Output of a DFT surrogate for possibly hypothetical materials.

When CaAgAu₂ in Cmcm, no. 63 is calculated with ML-r2SCAN, the predicted band gap Eg is 0.0 eV. When the (100) surface of BaPdTe in P213 is calculated with ML-PBEsol, the IP is 3.3 eV.